Output of a DFT surrogate for real and hypothetical materials

Sr2PrCu2GaO7 (Ima2); ML-DFT (r2SCAN); conduction-band effective mass 1.0 m_e
Li4NiP2S8 (P-1, no. 2); ML-DFT (r2SCAN); conduction-band effective mass 4 m_e
CrRe2O8 (C2/m, no. 12); ML-r²SCAN+U; conduction-band effective mass 1.6 m_e
C16H32N2O9 (C2, no. 5); ML-r²SCAN+rVV10; conduction-band effective mass 7 m_e
Mn2ZnSnO6 (Cmmm, no. 65); ML-DFT (r2SCAN); conduction-band effective mass 1.5 m_e
Ba2CuIrO6 (I4/m, no. 87); ML-r²SCAN+U; conduction-band effective mass 2.4 m_e
Ba3ScSb3 (Pnma); ML-r²SCAN+rVV10; conduction-band effective mass 1.1 m_e
NaWO(V2O7) (P21/c); ML-r²SCAN+U; conduction-band effective mass 5 m_e
BaP2Te4 (Fdd2); ML-r²SCAN+rVV10; conduction-band effective mass 0.6 m_e
Fr2NaScI6 (C2/m, no. 12); ML-r²SCAN+rVV10; conduction-band effective mass 3 m_e
Al2SiO4F2 (Pnma); ML-DFT (r2SCAN); conduction-band effective mass 0.5 m_e
FrTl2TiBr6 (P-1); ML-r²SCAN+U+rVV10; conduction-band effective mass 5 m_e
K3TlCoSb3Cl21 (C2/c, no. 15); ML-r²SCAN+U+rVV10; conduction-band effective mass 6 m_e
K3Sc2US6 (C2/m, no. 12); ML-DFT (r2SCAN); conduction-band effective mass 0.7 m_e
Mg3GeO5 (P63/mmc); ML-DFT (r2SCAN); conduction-band effective mass 0.4 m_e
NbSeOBr2 (P-1, no. 2); ML-r²SCAN+rVV10; conduction-band effective mass 1.8 m_e
Mg6B3N7 (I-42d, no. 122); ML-DFT (r2SCAN); conduction-band effective mass 0.4 m_e
Sr4Zn4O11 (P21, no. 4); ML-r²SCAN+U; conduction-band effective mass 1.5 m_e
Cu2CdO3 (Immm, no. 71); ML-DFT (r2SCAN); conduction-band effective mass 1.9 m_e
CBi4O7 (Pmn21, no. 31); ML-DFT (r2SCAN); conduction-band effective mass 0.6 m_e
Ca2InGaF8 (P63, no. 173); ML-DFT (r2SCAN); conduction-band effective mass 1.0 m_e
Ca2Al2Sn2O9 (Pbcn, no. 60); ML-DFT (r2SCAN); conduction-band effective mass 0.4 m_e
CsBaYCl6 (P-31c); ML-r²SCAN+rVV10; conduction-band effective mass 5 m_e
AcMg2NbN4 (Pmn21, no. 31); ML-DFT (r2SCAN); conduction-band effective mass 0.6 m_e